Estimated by a model fitted to DFT

At the ML-predicted HSE06 level, a defect pair of substitutional Ca on the In site and substitutional Nb on the In site (CaIn–NbIn) in zinc-blende indium monophosphide (remark: shallow levels aren't counted) shows a transition level above valence band (+1/0) of 1.06 eV.